Surrogate-model predictions

When mobile interstitial S [0] in tetragonal ZrO2 is calculated with estimated HSE06, the migration barrier is 0.96 eV.
When Ru in interstitial configuration in charge state 0 in Al2O3 (C2/m) (θ-phase) is calculated with surrogate r2SCAN, the migration barrier is 0.65 eV.
We ran ML-estimated HSE06 on Mn_int(+2) in GaP (zinc-blende) and found that its migration barrier is 0.9 eV.
When Se migration by the vacancy mechanism in Si (Fd-3m) (diamond-cubic, on Si's site, paired with a vacancy of Si, charge +2) is calculated with ML-predicted r2SCAN, the migration enthalpy is 2.03 eV.
We ran ML-predicted r2SCAN on the +3 state of the interstitial Mn atom in LiTaO3 (rhombohedral) and found that its diffusion barrier is 1.76 eV.
When the 0 state of the Re_Si–V_Si complex in 3C-SiC is calculated with surrogate r2SCAN, the kinetic barrier to long-range diffusion is 4.6 eV.
We ran ML-HSE06 on interstitial Lu atoms with charge +1 in AlN (P63mc) (wurtzite) and found that its long-range migration barrier is 1.63 eV.
When the N interstitial carrying total charge -1 in rhombohedral YOF is calculated with estimated r2SCAN, the energy barrier for diffusion (excluding formation) is 1.49 eV.
We ran estimated HSE06 on Si substituting O and migrating via a O vacancy in charge state -2 in HfO2 (monoclinic) and found that its migration barrier is 3.49 eV.
We ran ML-estimated HSE06 on migration of interstitial F in ZnS (F-43m) (zinc-blende, charge -1) and found that its long-range migration barrier is 1.16 eV.
When As migration by the interstitial mechanism in SnO2 (P42/mnm) (rutile, charge -1) is calculated with ML-r2SCAN, the long-range migration barrier is 0.94 eV.
We ran ML-estimated HSE06 on Fe(i) with charge +2 in anatase TiO2 and found that its long-range migration barrier is 0.84 eV.
When Au interstitial with charge +1 in cubic BN is calculated with ML-HSE06, the migration barrier is 1.23 eV.
We ran surrogate HSE06 on migration of interstitial In in ZnTe (F-43m) (zinc-blende, charge +3) and found that its migration barrier is 1.27 eV.
We ran ML-r2SCAN on interstitial vanadium diffusion in GaAs (F-43m, No. 216) (zinc-blende, singly positive) and found that its migration barrier is 0.93 eV.
When the -1 state of diffusing C interstitials in Ge (diamond-cubic) is calculated with surrogate r2SCAN, the migration barrier is 0.47 eV.
We ran ML-predicted HSE06 on Nb_int^0 in C (diamond-cubic) and found that its activation energy for migration is 3.01 eV.
When migration of interstitial iron in MgO (Fm-3m) (rock-salt, charge +3) is calculated with estimated r2SCAN, the diffusion barrier is 0.84 eV.
When N-site S with an adjacent N vacancy, q = 0 in Si3N4 (P63/m) (β-phase) is calculated with ML-predicted r2SCAN, the migration energy is 5.19 eV.